Properties predicted by machine learning for real and hypothetical materials (not calculations).

Q: What does ML-r²SCAN+rVV10 give for melt-quenched amorphous 77SnO2-16SiO2-7ZnO (mol%) (remark: a learned potential made the glass)?
A: The gravimetric density is 5.84 g/cc.

Task: estimate the ML-r²SCAN+rVV10 result for a-Ge$_{38}$Se$_{52}$Te$_{10}$ (remark: a learned potential made the glass).
Answer: gravimetric density 4.55 g/cc

Q: What does ML-r²SCAN+rVV10 give for a-La$_{0.49}$Hf$_{0.26}$Zr$_{0.21}$Si$_{0.04}$O$_x$N$_y$ (N/(N+O) = 0.45) (remark: a learned potential made the glass)?
A: The gravimetric density is 6.81 g/cc.

Q: What does ML-r²SCAN+rVV10 give for a-S$_5$Si$_{17}$Te$_{78}$ (remark: a learned potential made the glass)?
A: The gravimetric density is 4.92 g/cc.

Q: What does ML-r²SCAN+rVV10 give for a-Ge$_{38}$Se$_{28}$Te$_{34}$ (remark: a learned potential made the glass)?
A: The gravimetric density is 4.97 g/cc.

Task: estimate the ML-r²SCAN+rVV10 result for amorphous N94Zr6 oxide (remark: a learned potential made the glass).
Answer: gravimetric density 3.38 g/cc

Q: What does ML-r²SCAN+rVV10 give for a-Al$_{0.4}$Si$_{0.26}$Hf$_{0.21}$Ba$_{0.13}$O$_x$N$_y$ (N/(N+O) = 0.72) (remark: a learned potential made the glass)?
A: The gravimetric density is 5.10 g/cc.

Task: estimate the ML-r²SCAN+rVV10 result for a-Si$_{0.94}$B$_{0.06}$O$_x$N$_y$ (N/(N+O) = 0.77) (remark: a learned potential made the glass).
Answer: gravimetric density 2.89 g/cc

Task: estimate the ML-r²SCAN+rVV10 result for a-Al$_{0.36}$Zr$_{0.27}$Hf$_{0.19}$Ge$_{0.18}$O$_{1.82}$ (remark: a learned potential made the glass).
Answer: gravimetric density 5.44 g/cc

Q: What does ML-r²SCAN give for B$_{31}$Mo$_{12}$Ta$_{57}$ amorphous alloy (remark: a learned potential made the glass)?
A: The gravimetric density is 13.90 g/cc.

Task: estimate the ML-r²SCAN+rVV10 result for a-As$_{16}$Sb$_{33}$Se$_{36}$Si$_{15}$ (remark: a learned potential made the glass).
Answer: gravimetric density 4.72 g/cc

Task: estimate the ML-r²SCAN+rVV10 result for a-Al$_{0.94}$Sr$_{0.06}$O$_x$N$_y$ (N/(N+O) = 0.3) (remark: a learned potential made the glass).
Answer: gravimetric density 3.21 g/cc